Machine-learning estimates for possibly hypothetical materials (not simulated directly)

CrBaRbBF9 (P-1, No. 2) / ML-PBEsol+U / optical dielectric constant 2.2
AlGaSe3 (C2/m, No. 12), (100)-oriented surface / ML-r²SCAN+rVV10 / E_vac − E_VBM 6.0 eV
Ti(0001) on ZnF2(110) (rutile structure) / ML-r²SCAN+rVV10 with HSE06 band edges / Schottky barrier height for electrons 1.1 eV
TaNbC2 (R-3m, No. 166) / ML-PBEsol+SOC / electron-phonon resistivity at 300 K 18 uOhm cm
Sc2O3-Al2O3 glass (42 mol% Al2O3, balance Sc2O3) / ML-r²SCAN+rVV10 (remark: a learned potential made the glass) / E 141 GPa
V3Si/GaAs(001) stack / ML-r2SCAN / interface energy per unit area 0.9 J/m²
AgRb2AsS4 (C2221, No. 20) / ML-DD-RSH-CAM with spin-orbit coupling / predicted E_gap 3.6 eV
Lu3Ni4Sb4Pd4 (R3m, No. 160) / ML-r2SCAN / predicted E_gap 0.0 eV